Values estimated by a neural network for real and hypothetical materials (not calculations):

When K2PdTe (Cmcm) is calculated with ML-r2SCAN and r2SCAN+rVV10, the ε_s is 9.9.
When the junction between Ga0.1875In0.8125As and GaP0.25As0.75 on a (001) In0.0625Ga0.9375As substrate is calculated with ML-HSE06 + SOC (remark: this method failed a lab check), the conduction band lineup (GaAs0.75P0.25 measured from In0.8125Ga0.1875As) is 0.65 eV.
When interstitial H in SnGeS3 (P21/c) (in the growth that favours it most) is calculated with ML-r2SCAN+rVV10 with HSE06 band edges (remark: further charges may be stable), the defect formation energy with E_F halfway between the VBM and CBM is 1.22 eV.
We ran ML-r2SCAN with HSE06 band edges on Mn replacing Ni in NiO (F-43m, no. 216) (remark: further charges may be stable) and found that its transition level ε(+1/0) measured from the VBM is 1.45 eV.
We ran ML-RPBE on the (211) Pt3Ge4As3 surface (Im-3m, no. 229) and found that its RPBE E_ad(OH) is -0.10 eV.
We ran ML-r²SCAN on a solid solution of potassium in silver at a temperature of 800 K and found that its ΔG_seg (bulk → GB) is -0.79 eV.
When the (331) surface of Tl2PtF6 (Fm-3m) (from the bulk band edges) is calculated with ML-HSE06, the ionisation energy is 8.35 eV.
We ran ML-r2SCAN+rVV10 on 33.1Ta2O5–28.2Al2O3–32.3SiO2–6.5ZrO2 glass (mol%) (remark: a learned potential made the glass) and found that its modulus of elasticity in tension is 93 GPa.
When I on Se's site in Na2Se (Fm-3m) is calculated with ML-r2SCAN+rVV10 with HSE06 band edges (remark: further charges may be stable), the transition level ε(+1/0) measured from the VBM is 2.96 eV.
We ran ML-r²SCAN on the (01-11) Al10Cd5Cu2Te6S15 surface (P-3m1, no. 164) (from the bulk band edges) and found that its ionisation energy is 5.51 eV.
When a dilute Ba solute in bcc Cr is calculated with ML-r²SCAN, the solution energy relative to the elemental solute is 6.54 eV.
We ran ML-r2SCAN+rVV10 with HSE06 band edges on the Au(111) [Fm-3m]/CuGaTe2(110) [I-42d] contact (remark: this method failed a lab check) and found that its Schottky barrier to the conduction band is 0.79 eV.
When Mg8SbP3H4 (P321, no. 150) is calculated with ML-HSE06, the optical dielectric constant is 7.18.
When a dilute Ir solute in 3C-Ag is calculated with ML-r²SCAN, the solution energy relative to the elemental solute is 1.64 eV.
When LiZr2PF11 (C2/m, no. 12) is calculated with ML-r2SCAN+U, the heat of formation is -3.51 eV per atom.
When Cs3Ba(AsO4)Te (Pmc21) is calculated with ML-HSE06, the predicted bandgap energy is 3.16 eV.
When bilayer Pd5InI2 is calculated with ML-r2SCAN+rVV10 (remark: this method failed a lab check), the work of separation is 0.408 J m⁻².
We ran ML-r2SCAN+rVV10 on 34.2Ta2O5–43HfO2–22.8SiO2 glass (mol%) (remark: a learned potential made the glass) and found that its modulus of elasticity in tension is 96 GPa.
We ran ML-r2SCAN on a learned potential's paths on Br migration by the vacancy mechanism in Ca6PN2Br3 (C2/m) (charge: 3, path: the easiest) and found that its migration energy is 1.20 eV.
When KTlS (Pnma, no. 62) is calculated with ML-G0W0 with spin-orbit coupling, the predicted bandgap energy is 2.23 eV.
When Pd(001) on Nb2O5(110) (B-type pentoxide structure) is calculated with ML-r2SCAN+rVV10 with HSE06 band edges, the Schottky barrier to the conduction band is 1.57 eV.
We ran ML-HSE06 on Ba12Co11O34 (Cmce, no. 64) and found that its predicted bandgap energy is 2.08 eV.
When the (011) Sr4MgGe2N6 surface (Fddd, no. 70) is calculated with ML-r2SCAN+rVV10, the specific surface energy is 1.14 J m⁻².
We ran ML-r2SCAN+rVV10 on Pb(111) bonded to wurtzite-structured ZnO(10−10) (remark: this method failed a lab check) and found that its work of separation is 0.79 J m⁻².
We ran ML-HSE06 on the (001) CdAl2SiAs4 surface (P-42m, no. 111) (from the bulk band edges) and found that its ionisation energy is 4.53 eV.
We ran ML-r2SCAN+rVV10 on SiTe2(0001) [P-3m1]/NiTiO3(0001) [R-3] (remark: this method failed a lab check) and found that its work of separation is 0.53 J m⁻².
We ran ML-r²SCAN on crystalline Ta3HfN4/HfSiO4 (remark: a learned potential made the glass) and found that its work of separation W_sep without relaxation is 0.71 J m⁻².
When C6H4F2O (P212121, no. 19) is calculated with ML-r2SCAN+rVV10, the hole mass is 8.8 m_e.
When CdCrTeO6 (P-31c, no. 163) is calculated with ML-r²SCAN (remark: without LO-TO splitting), the highest optical phonon frequency at Γ is 724 cm-1.
When K vacancy in KSrPuF6 (P-31c) is calculated with ML-HSE06 (remark: further charges may be stable), the transition level ε(0/−1) measured from the VBM is 0.92 eV.
We ran ML-r2SCAN+rVV10 on 80.6In2O3–14.8SnO2–4.6Al2O3 glass (mol%) (remark: a learned potential made the glass) and found that its formation energy per atom is -1.85 eV per atom.
We ran ML-r²SCAN on YV7In7PO32 (C222, no. 21) and found that its predicted bandgap energy is 3.11 eV.